Machine-learning estimates, not calculations

surrogate hybrid DFT (HSE06) gives the beryllium–silicon complex (Be<sub>Hf</sub>–Si<sub>Hf</sub>) in zircon-type hafnium silicate (remark: shallow levels aren't counted) a transition level above valence band (-3/-4) of 6 eV.

ML-predicted hybrid DFT (HSE06) gives the scandium–silicon complex (Sc<sub>Al</sub>–Si<sub>Al</sub>) in alpha-aluminum oxide (remark: shallow levels aren't counted) a transition level above valence band (-1/-3) of 7.75 eV.